Estimates for ideal, clean interfaces

CaGeN2(001) [I-42d]/ZnAl2O4(100) [Fd-3m] stack
functional: estimated r2SCAN+rVV10
W_sep: 3.3 J m⁻²

PaAs2(001) [P4/nmm]/PbI2(0001) [P63mc] stack
functional: estimated r2SCAN+rVV10
remark: this method failed a lab check: work of separation
W_sep: 0.3 J m⁻²

TaAs2(20-1) [C2/m]/NaF(100) [Fm-3m] stack
functional: estimated r2SCAN+rVV10
remark: this method failed a lab check: work of separation
W_sep: 0.3 J m⁻²

YScO3(001) [Pnma]/DyNiSb(110) [F-43m] stack
functional: estimated r2SCAN+rVV10
W_sep: 1.4 J m⁻²

Os(0001)/La2SiO5(−101) interface
functional: estimated r2SCAN+rVV10
remark: this method failed a lab check: a work of adhesion's change between two substrates
W_sep: 1.3 J m⁻²

Be(0001) [P63/mmc]/V8N(100) [P42/mnm] stack
functional: estimated r2SCAN+rVV10
W_sep: 4.6 J m⁻²

Fddd TiSi2(010) on P3121 AlAsO4(0001)
functional: estimated r2SCAN+rVV10
remark: this method failed a lab check: work of separation
W_sep: 1.4 J m⁻²

LuIr2(100) [Fd-3m]/Ta3N5(110) [Cmcm] stack
functional: estimated r2SCAN+rVV10
remark: this method failed a lab check: work of separation
W_sep: 3 J m⁻²

Li(100) [Im-3m]/HfO2(110) [Pca21] stack
functional: estimated r2SCAN+rVV10
remark: this method failed a lab check: work of separation
W_sep: 1.6 J m⁻²

Pnma IrSi(011) on Fm-3m Pd(111)
functional: estimated r2SCAN+rVV10
W_sep: 3.7 J m⁻²

Hf3Al3C5(0001) [P63/mmc]/RbLaS2(0001) [R-3m] stack
functional: estimated r2SCAN+rVV10
remark: this method failed a lab check: work of separation
W_sep: 0.3 J m⁻²

Pm-3m LaMg(110) on Pm-3m SrHg(111)
functional: estimated r2SCAN+rVV10
W_sep: 1.4 J m⁻²